Estimates, from a fitted model

For each compound: ML-estimated highest phonon frequency [cm⁻¹]; ML-estimated Debye temperature Θ_D [K]; ML-estimated melting point T_m [kelvin]
F2, 1108, 160, 78
Ca3Fe4, 288, 300, 1100
Mg1.2Zn1.8P2, 327, 390, 1500
Cl4Cs6Eu2I12Pt3, 236, 98, 820
Cl10Cu3K4, 312, 200, 660
HgSe4Y2 (Fd-3m, No. 227), 230, 190, 1600
Ba2ErNbO6 (barium erbium niobate), 801, 440, 2700
SeSn2Te, 118, 180, 970
Pb0.11Sn0.89Te, 50.3, 200, 1000
HoRu4Sb12, 240, 260, 1400
Ca3Fe2O7, 614, 530, 1700
AgBH8Na3S10, 2231, 230, 520
DyGe2S, 272, 300, 1400
As2Ge2O15Ti3, 984, 510, 1300
La2Ni2O5, 655, 390, 2000
Pd3SiTb, 332, 260, 1600
B2Li2, 1002, 840, 1400
Zn0.16Mg0.84Se, 312, 280, 1600
ClCu6H10In, 1707, 300, 630
AgI4In, 171, 100, 600
Sr2HgTeS6, 389, 220, 1000
SeF4, 756, 180, 250
CaNiO2 (P4/mmm), 548, 530, 2100
Li0.1Na0.9NbO3, 865, 490, 1500
CeGaO3, 654, 480, 2000
As3Ca5F (P63/mcm, No. 193), 314, 340, 1800
Al2O9Te2, 878, 630, 1500
Li0.8Na1.2B8O13, 1639, 560, 1000
SrCr2Se4, 276, 240, 1500
Si0.04Ge0.96, 378, 370, 990
NdO3Y, 607, 450, 2500
B6Ga2Ni3Rb2S16, 908, 270, 1200